Learned estimates of DFT results for materials that may not exist.

the K0.5Na0.5Nb0.5Sb0.5O3/PbHfxTi1−xO3 (x = 0.25) heterojunction, strained to NdScO3 (001) was studied in an ML model of a dielectric-dependent hybrid+SOC (remark: this method failed a lab check), where its hole barrier from K0.5Na0.5Nb0.5Sb0.5O3 into PbHf0.25Ti0.75O3 equals -1.30 eV.
Within ML-r²SCAN+rVV10, AlAs7 in P213 is found to have a formation energy from the elements of -0.01 eV per atom.
a HfSe1.71N0.19/ML WS2 stack was studied in ML-r²SCAN with hybrid band edges (remark: a learned potential made the glass; this method failed a lab check), where its electron barrier from WS2 into Hf1Se1.71N0.19 equals 1.05 eV.
Within ML-DFT-r2SCAN, the HfO2–Zr3In interface, with 7 O/nm² at the interface (remark: a learned potential made the glass) is found to have an unrelaxed work of adhesion of 3.34 J/m².
The (311) surface of CaO4Rh2 in Fd-3m was studied in ML-DFT-PBEsol, where its ionization potential equals 3.84 eV.
Rb2YPuO6 in Fm-3m was studied in ML-DFT-HSE06, where its predicted E_g equals 3.15 eV.
Within ML-r²SCAN+rVV10, S3Se10Sr13 in R3 is found to have a bulk elastic modulus of 45.4 GPa.
Within ML-DFT-r2SCAN, the (011) surface of Au3GeIr2Nb4Sb in Pnma is found to have a work function φ of 4.53 eV.
Within ML-DFT-r2SCAN, Ca2In3LaRuZn in P3 is found to have a modulus of rigidity (G) of 24.4 GPa.
Be11LiNbO13 in P3m1 was studied in ML-DFT-HSE06, where its clamped-ion dielectric permittivity ε(∞) equals 3.50.
Within ML-DFT-r2SCAN, a-(SiO2)0.817(Ta2O5)0.142(Sc2O3)0.041 (remark: a learned potential made the glass) is found to have a ΔE_f of -2.97 eV per atom.
Li_i in Mg3O6W in R-3 was studied in ML-r²SCAN with HSE06 band edges (remark: further charges may be stable), where its transition level ε(+1/0) measured from the VBM equals 3.85 eV.